Surrogate-model predictions for possibly hypothetical materials

[ML-r2SCAN] In (space group I4/mmm), dilute Cu solute: heat of solution from its element = 0.77 eV
[ML-r2SCAN] triclinic TaNi₇Pt₄ (space group P1̄, triclinic): estimated band gap = 0.00 eV
[ML-r2SCAN] Ru (space group P63/mmc), dilute Si solute: heat of solution from its element = -0.48 eV
[ML-r2SCAN] Ti3Au on H-terminated diamond(001): interface energy = 2.13 J/m²
[ML-r2SCAN] LaRh₂ contact on AlN(0001̄): interface energy = 1.65 J/m²
[ML-r2SCAN with HSE06 band edges] FeNi₃ contact on CdTe(110) (remark: this method failed a lab check): electron barrier = 0.06 eV
[ML-r2SCAN+rVV10] Au(111)/MgWO₄(1̄11) interface (remark: this method failed a lab check): work of separation = 0.49 J/m²
[an ML model of the study of a defect (r2SCAN, against HSE06's band edges)] rhombohedral AlN (space group R3m, rhombohedral), cobalt incorporated on the aluminum sublattice (remark: further charges may be stable): defect's formation energy in mid-gap, under the growth that favours it = 2.33 eV